None of the values below was calculated or measured; each is a machine-learned estimate of what the named method would yield. Some random noise has been added.

The ML-predicted r²SCAN functional places the relaxed work of separation (impurity left on the energetically preferred surface) for the interface between Na(110) and tetragonal zirconia-type ZrO₂(101) containing 5.3e14 atoms/cm² of H (remark: not checked against measurements) at about 0.9 J/m².
Checked the ML-predicted HSE pair binding energy for neutral defects (positive means attraction) for the complex formed by Bi replacing Ge and Ru replacing Ge in zincblende Si0.5Ge0.5 (ordered alloy) and got about 1.44 eV.
The ML-predicted r²SCAN value of the relaxed work of adhesion for the Al(001)/VN(001) stack with F at a coverage of 1 ML between the layers (remark: not checked against measurements) is about 0.2 J/m².
This section concerns the tungsten–vacancy pair in α-germanium, whose binding energy (positive if they attract) (between neutral defects) in ML-predicted HSE is 1.88 eV.
Within the ML-predicted r²SCAN approximation, the segregation energy (minimum dopant energy over interface sites minus its energy within the semiconductor) for LaGa₂ (relaxed from COD 8101139) on Si(110) with substitutional Ga at the interface (remark: an idealized interface) takes the value -0.99 eV.
In the case of Zn at a site normally held by Si at the boundary between Si(001) and a film of a-Si₀.₉Ge₀.₁O₂ (remark: an idealized interface; a learned potential made the glass), the segregation energy (minimum dopant energy over interface sites minus its energy within the semiconductor) from ML-predicted r²SCAN is -1.4 eV.
Turning to an interface between Ru₂Si and Ge(110) containing the Pt interstitial (remark: an idealized interface), the ML-predicted r²SCAN segregation energy amounts to -1.9 eV.
Property: interfacial work of separation (both surfaces relaxed, impurity retained by the one that binds it more strongly); system: Ni₂Si(210) covered first with F at an areal density of 5.6 nm^-2 and then with W(110) (remark: this method has passed no lab check, and failed one on pairs that react); ML-predicted r2SCAN+rVV10 value: 1.76 J/m².
We consider Sr on Cu's site next to interstitial Ag in Cu2O (Pn-3m), for which the ML-predicted HSE association energy for neutral defects (energy cost of separating the pair) is 0.8 eV.
The ML-predicted r²SCAN number for the segregation energy (energy change on moving the dopant from inside the semiconductor to its most stable interface site) of the Al_i defect in the interfacial region of a-Zr₀.₉Y₀.₁O₁.₉₅/Si(001) (remark: an idealized interface; a learned potential made the glass) is -3.79 eV.
Here the interfacial dopant segregation energy for P on the Si sublattice at an interface site in the CaSi/SiGe(001) stack (remark: an idealized interface) is given by ML-predicted r²SCAN as -1.73 eV.
